{"formula": "glassy Ge17Te42Se32S9", "xc": "ML-r2SCAN with HSE06's shift", "remark": "a learned potential made the glass; this method failed a lab check", "predicted Tauc gap [eV]": 0.95}